ML estimates for known or invented materials (not first-principles results).

Crystal, Space group, System, Method, Remark, Result
Hf3CrC3, "R3m, rhombohedral", -, ML-r2SCAN, -, worst-axis ρ0λ 66 ×10⁻¹⁶ Ω m²
AgPtZn2, F-43m, -, ML-r2SCAN, -, "abs. cross section per particle volume (small sphere in water, 400–700 nm) 33.9 μm²/μm³"
Ga3AsSe3, "Pmn21, orthorhombic", -, ML-HSE06, -, estimated smallest direct gap including spin–orbit coupling (SOC) 1.28 eV
W5Si3/β-Ga2O3(100) stack, -, -, ML-r2SCAN with HSE06 band edges, this method failed a lab check, hole barrier height 3.84 eV
CaAuIn3, P21/m, -, ML-r2SCAN, -, atomization energy per atom with SOC 2.93 eV/atom
Na2FeV(PO4)2F2, "P-1, triclinic", -, ML-r2SCAN+U shifted to the HSE06 gap, -, limiting efficiency of a 0.5-micrometre-thick solar cell based on the direct absorption spectrum 6.2 %
CaCuCr2O8, "P-1, triclinic", -, ML-r2SCAN, -, estimated V(∂Eg^dir/∂V) 1.54 eV
yttrium orthosilicate, "C2/c, monoclinic", for T = 300 K, ML-r2SCAN, -, tunnelling contribution as a percentage of thermal conductivity 13.6
AuAlCr4S8, "F-43m, cubic", -, ML-HSE06, -, refractive index n 2.89
BaYCo4O7, Cmc21, -, ML-r2SCAN+U, -, mean atomic volume 13.7 Å³/atom
Sr3Al3Ge2SbO14, "P321, trigonal", P(Ge), ML-r2SCAN with HSE06 band edges, further charges may be stable, acceptor level (0/−) below Ec 0.68 eV
Ti22Li22O4, P-1, -, ML-r2SCAN+rVV10, -, Pugh's ratio B/G 1.65